Machine-learning estimates, not calculations

We ran estimated r²SCAN+rVV10 on P6/mmm YCu5(10-10) on Fd-3m YNi2(100) and found that its ideal work of separation is 3 J m⁻².
When cubic SrPd2(111)/TaN(11-20) [P-62m] is calculated with estimated r²SCAN+rVV10, the ideal work of separation is 2.1 J m⁻².
When I41/amd YSi2(001) on P63/mmc Ti2AlC(0001) is calculated with estimated r²SCAN+rVV10, the ideal work of separation is 3.7 J m⁻².
We ran estimated r²SCAN+rVV10 on hexagonal Ti(10-10)/cubic NaF(100) (remark: this method failed a lab check: work of separation) and found that its ideal work of separation is 0.7 J m⁻².
When cubic Cu3Au(110)/B3 AlSb(110) is calculated with estimated r²SCAN+rVV10 (remark: this method failed a lab check: work of separation), the ideal work of separation is 1.6 J m⁻².
We ran estimated r²SCAN+rVV10 on Li(110)/ZnWO4(010) (remark: this method failed a lab check: a work of adhesion's change between two substrates) and found that its ideal work of separation is 1.8 J m⁻².
When orthorhombic MoP2(010)/hexagonal ScTe(10-13) is calculated with estimated r²SCAN+rVV10, the ideal work of separation is 1.9 J m⁻².
When cubic MgAg(110)/tetragonal TaTe4(100) is calculated with estimated r²SCAN+rVV10, the ideal work of separation is 0.9 J m⁻².
We ran estimated r²SCAN+rVV10 on bcc Cr(110)/monoclinic TaAs2(20-1) and found that its ideal work of separation is 3.4 J m⁻².
When tetragonal CoGa3(001)/tetragonal Ni3P(110) is calculated with estimated r²SCAN+rVV10, the ideal work of separation is 2.7 J m⁻².
We ran estimated r²SCAN+rVV10 on α-Co2Si(101)/hexagonal MnTe(0001) (remark: this method failed a lab check: work of separation) and found that its ideal work of separation is 2 J m⁻².
When cubic LiZn(111)/tetragonal KInTe2(100) is calculated with estimated r²SCAN+rVV10 (remark: this method failed a lab check: work of separation), the ideal work of separation is 0.7 J m⁻².
When tetragonal NbRu(111)/cubic SrTl(110) is calculated with estimated r²SCAN+rVV10, the ideal work of separation is 2.6 J m⁻².
When monoclinic TiO(20-1)/CuAu-type NbIr(110) is calculated with estimated r²SCAN+rVV10, the ideal work of separation is 3.5 J m⁻².
We ran estimated r²SCAN+rVV10 on P-62m Pd2Si(11-21) on Imm2 Cu2SnTe3(121) and found that its ideal work of separation is 1.4 J m⁻².
We ran estimated r²SCAN+rVV10 on monoclinic Zn2V2O7(110)/orthorhombic Rh2O3(001) and found that its ideal work of separation is 1.3 J m⁻².
When Na(110) on Ti-ended CaTiO3(010) (orthorhombic perovskite structure) is calculated with estimated r²SCAN+rVV10 (remark: this method failed a lab check: a work of adhesion's change between two substrates), the ideal work of separation is 1.2 J m⁻².
When Pm-3n Nb3Ge(111) on Pmn21 WTe2(001) is calculated with estimated r²SCAN+rVV10, the ideal work of separation is 1.7 J m⁻².
When P63/mmc V2GaC(0001) on Pnma SrCO3(001) is calculated with estimated r²SCAN+rVV10 (remark: this method failed a lab check: work of separation), the ideal work of separation is 1 J m⁻².
We ran estimated r²SCAN+rVV10 on P6/mmm NbB2(11-20) on Pnnm NiSb2(010) and found that its ideal work of separation is 1.6 J m⁻².
When Cmcm Fe3Al2Si4(021) on Im-3m Mo(100) is calculated with estimated r²SCAN+rVV10, the ideal work of separation is 4.5 J m⁻².
When P6/mmm ThIr5(10-10) on P21/c TaON(111) is calculated with estimated r²SCAN+rVV10 (remark: this method failed a lab check: work of separation), the ideal work of separation is 2.5 J m⁻².
We ran estimated r²SCAN+rVV10 on hexagonal perovskite Ba5Ta4O15(0001)/trigonal MgBe2N2(0001) and found that its ideal work of separation is 0.9 J m⁻².
We ran estimated r²SCAN+rVV10 on cubic RuGe(100)/cubic HfO2(110) and found that its ideal work of separation is 1.4 J m⁻².